Surrogate-model predictions

K(110) on top of Ti₂AlN(0001); surrogate r²SCAN+rVV10; ideal work of separation 1.04 J/m2
Sc₂S₃(001) on top of Ag₂MoO₄(110); surrogate r²SCAN+rVV10; ideal work of separation 1.13 J/m2
P-3m1 La2O2S(0001) on I4/mmm Sr4As2O(001); surrogate r²SCAN+rVV10; ideal work of separation 0.72 J/m2
bcc W(110) on top of GaP(110); surrogate r²SCAN+rVV10 (remark: this method failed a lab check: work of separation); ideal work of separation 3.06 J/m2
CoAl(110) on top of Cr₂AlC(0001); surrogate r²SCAN+rVV10; ideal work of separation 4.97 J/m2
VH₂(111) on top of Pt₂Si(100); surrogate r²SCAN+rVV10; ideal work of separation 2.3 J/m2
NdPt₂(100) on top of AlB2-type YSi₂(101̄0); surrogate r²SCAN+rVV10; ideal work of separation 3.08 J/m2
LaNbO₄(221̄) on top of CdBr₂(0001) [4H polytype]; surrogate r²SCAN+rVV10; ideal work of separation 0.44 J/m2
Au(111) on top of YB₁₂(111); surrogate r²SCAN+rVV10; ideal work of separation 2.58 J/m2
CsCuO(010) on top of SrMg₂Bi₂(101̄1); surrogate r²SCAN+rVV10; ideal work of separation 0.56 J/m2
Sn(100) on top of Ba₂ZnAs₂(110); surrogate r²SCAN+rVV10 (remark: this method failed a lab check: work of separation); ideal work of separation 0.83 J/m2
P63/mmc Hf2S(0001) on Fd-3m Ge(111); surrogate r²SCAN+rVV10 (remark: this method failed a lab check: work of separation); ideal work of separation 3.09 J/m2
I4/mmm WSi2(110) on Pm-3m MgAg(100); surrogate r²SCAN+rVV10; ideal work of separation 2.4 J/m2
WB₂(0001) on top of OsAl₂(110); surrogate r²SCAN+rVV10 (remark: this method failed a lab check: work of separation); ideal work of separation 4.96 J/m2
In(110) on top of Ti(101̄1); surrogate r²SCAN+rVV10; ideal work of separation 2.74 J/m2
CoPt(100) on top of ScTaO₄(110); surrogate r²SCAN+rVV10 (remark: this method failed a lab check: work of separation); ideal work of separation 1.6 J/m2
Mo₃Si(110) on top of GaSb(110); surrogate r²SCAN+rVV10 (remark: this method failed a lab check: work of separation); ideal work of separation 3.23 J/m2
P-6m2 WN(10-12) on P21/c MoO2(100); surrogate r²SCAN+rVV10; ideal work of separation 2.47 J/m2
TiAl₃(001) on top of NiSb(101̄1); surrogate r²SCAN+rVV10; ideal work of separation 3.12 J/m2
Be(0001) on Mo2C(101) (ζ-Fe2N structure); surrogate r²SCAN+rVV10 (remark: this method has passed no lab check, and failed one on pairs that react); ideal work of separation 3.6 J/m2
YAg(111) on top of NiTe₂(0001); surrogate r²SCAN+rVV10; ideal work of separation 2.36 J/m2
Zr₂Ni(101) on top of Cu₂HgGeS₄(110); surrogate r²SCAN+rVV10 (remark: this method failed a lab check: work of separation); ideal work of separation 3.09 J/m2
Pm-3m Ca3PN(100) on Imm2 SrSi6N8(100); surrogate r²SCAN+rVV10; ideal work of separation 2.79 J/m2
TiB(101) on top of Cu₃Al(100); surrogate r²SCAN+rVV10; ideal work of separation 3.49 J/m2
RuB₂(001) on top of LaSb(100); surrogate r²SCAN+rVV10; ideal work of separation 2.76 J/m2
I-42d MgGeP2(001) on Fm-3m CaSe(100); surrogate r²SCAN+rVV10; ideal work of separation 0.61 J/m2
P-3m1 ZrTe2(0001) on Fd-3m YNi2(111); surrogate r²SCAN+rVV10; ideal work of separation 1.88 J/m2
Pt₂Si(112) on top of VB(111); surrogate r²SCAN+rVV10; ideal work of separation 3.53 J/m2
MgPd(100) on top of FeCo(110); surrogate r²SCAN+rVV10; ideal work of separation 3.05 J/m2
NiMnSb(100) on top of Ti(0001); surrogate r²SCAN+rVV10; ideal work of separation 4.11 J/m2
Sr(111) on SrF2(110) (fluorite structure); surrogate r²SCAN+rVV10 (remark: this method failed a lab check: a work of adhesion's change between two substrates); ideal work of separation 0.52 J/m2
Ca(111) on top of RuSi(100); surrogate r²SCAN+rVV10 (remark: this method failed a lab check: work of separation); ideal work of separation 2.68 J/m2